Rough figures, taken from calculations and perturbed at random

[approximate hybrid DFT (HSE06)] monoclinic hafnia (space group P21/c), barium substitutional on hafnium complexed with a tungsten substitutional on hafnium (remark: some electrons of Ba_Hf–W_Hf(-3) may be the host's own): Eb (Ba_Hf′′ + W_Hf′ -> (Ba_Hf-W_Hf)′′′, energy released on pairing) = -0.19 eV